Estimated by a model fitted to DFT

| formula | theory | remark | work of interfacial separation [J m-2] |
|---|---|---|---|
| Fd-3m YNi2(100) on Cmmm Ta5B6(010) | estimated r2SCAN+rVV10 | - | 4.87 |
| Im3̄m Mo(110)/Fm3̄m Rb₂Te(110) interface | estimated r2SCAN+rVV10 | this method failed a lab check: work of separation | 0.96 |
| P6₃mc ZnO(0001)A/R3̄m NaRhO₂(0001) interface | estimated r2SCAN+rVV10 | - | 1.57 |
| Fm3̄m Pd(111)/Fm3̄m BaO(100) interface | estimated r2SCAN+rVV10 | this method failed a lab check: work of separation | 1.08 |